Estimates from a network trained on simulations for materials that may not exist (not calculations):

tetragonal V$_3$Rh$_2$Pt in No. 123 was studied in ML-r2SCAN meta-GGA, where its Drude plasma energy ħΩ_p equals 4.86 eV.
monoclinic K$_3$Rb$_3$Nb$_2$H$_2$O$_2$F$_{14}$ in No. 4 was studied in ML-HSE06 hybrid DFT, where its ion-clamped dielectric constant equals 2.01.
the interface between Hf$_3$Si$_2$ and diamond(111) was studied in ML-r²SCAN with HSE06 band edges (remark: this method failed a lab check), where its electron barrier height equals 4.10 eV.
crystalline NbRe on amorphous Al2O3 with 4.5 O/nm² between them was studied in ML-r2SCAN meta-GGA (remark: a learned potential made the glass), where its unrelaxed work of separation equals 2.34 J m-2.